# A fitted model's guesses for possibly hypothetical materials

Ti₄Nd₄Na₅O₁₆F in I-4
functional: ML-r²SCAN, quasi-harmonic to first order
mean linear thermal expansion at 300 K by r2SCAN: 13.7 10⁻⁶/K

lithium metasilicate in Cmc2₁
functional: ML-r²SCAN, quasi-harmonic to first order
mean linear thermal expansion at 300 K by r2SCAN: 13.5 10⁻⁶/K

Y₂TeO₆ in P4₂/mnm
functional: ML-r²SCAN, quasi-harmonic to first order
mean linear thermal expansion at 300 K by r2SCAN: 3.4 10⁻⁶/K

beryllium iron oxide (Be₃₁FeO₃₂) in Fmm2
functional: ML-r²SCAN, quasi-harmonic to first order
mean linear thermal expansion at 300 K by r2SCAN: 5.0 10⁻⁶/K

Zn₃Sr₃Si₆N₅ in P6₃mc
functional: ML-r²SCAN, quasi-harmonic to first order
mean linear thermal expansion at 300 K by r2SCAN: 8.5 10⁻⁶/K

Np₄CaSrBa₆O₁₈ in R3m
functional: ML-r²SCAN, quasi-harmonic to first order
mean linear thermal expansion at 300 K by r2SCAN: 10.5 10⁻⁶/K

GaScTeO₆ in P-31c
functional: ML-r²SCAN, quasi-harmonic to first order
mean linear thermal expansion at 300 K by r2SCAN: 5.8 10⁻⁶/K

rubidium erbium oxide (RbErO₂) in R-3m
functional: ML-r²SCAN, quasi-harmonic to first order
mean linear thermal expansion at 300 K by r2SCAN: 12.3 10⁻⁶/K

strontium aluminum carbide (SrAl₂C₂) in P-3m1
functional: ML-r²SCAN, quasi-harmonic to first order
mean linear thermal expansion at 300 K by r2SCAN: 8.0 10⁻⁶/K

lanthanum chromium nitride (La₃CrN₅) in I4/mcm
functional: ML-r²SCAN, quasi-harmonic to first order
mean linear thermal expansion at 300 K by r2SCAN: 11.5 10⁻⁶/K

YSi₉O₂ in P-3m1
functional: ML-r²SCAN, quasi-harmonic to first order
mean linear thermal expansion at 300 K by r2SCAN: 4.2 10⁻⁶/K

Sc₃Dy₃CaSr₂S₁₂ in Pnma
functional: ML-r²SCAN, quasi-harmonic to first order
mean linear thermal expansion at 300 K by r2SCAN: 11.7 10⁻⁶/K